Q: What does ML-r2SCAN with HSE06 band edges give for a W-site vacancy in yttrium oxytungstate (P212121, orthorhombic) (in the growth that favours it most) (remark: further charges may be stable)?
A: The formation energy with Fermi level in mid gap is 6.46 eV.

Task: estimate the ML model of the study of a defect (r2SCAN, against HSE06's band edges, with one trapped carrier's self-interaction removed) result for a Pm dopant on a Tm site in thulium lithium oxide TmLiO2 (P63/mmc, hexagonal) (remark: further charges may be stable).
Answer: defect's formation energy in mid-gap, under the growth that favours it 0.32 eV

Task: estimate the ML-r2SCAN+rVV10 with HSE06 band edges result for interstitial Sn in As2SnTe3 (Cc, monoclinic) (in the growth that favours it most) (remark: further charges may be stable).
Answer: formation energy with Fermi level in mid gap 1.72 eV

Q: What does ML-r2SCAN+rVV10 with HSE06 band edges give for Al vacancy in AgAlSnS4 (Imma) (in the growth that favours it most) (remark: further charges may be stable)?
A: The formation energy with Fermi level in mid gap is 2.20 eV.

Q: What does an ML model of the study of a defect (r2SCAN, against HSE06's band edges) give for interstitial Na in ThCoBi (F-43m) (remark: further charges may be stable)?
A: The defect's formation energy in mid-gap, under the growth that favours it is 2.17 eV.

Task: estimate the ML-r2SCAN+rVV10 with HSE06 band edges result for interstitial H in Zn5SiAg2As4P4 (P2/c) (in the growth that favours it most) (remark: further charges may be stable).
Answer: formation energy with Fermi level in mid gap 1.49 eV

Q: What does ML-r2SCAN+rVV10 with HSE06 band edges give for a Hf dopant on a Nb site in rubidium niobium selenide Rb3NbSe4 (Pnma, orthorhombic) (in the growth that favours it most) (remark: further charges may be stable)?
A: The formation energy with Fermi level in mid gap is 0.08 eV.

Q: What does ML-r2SCAN with HSE06 band edges give for interstitial S in lithium tantalum sulfide Li7TaS6 (Pc, monoclinic) (in the growth that favours it most) (remark: further charges may be stable)?
A: The formation energy with Fermi level in mid gap is 0.97 eV.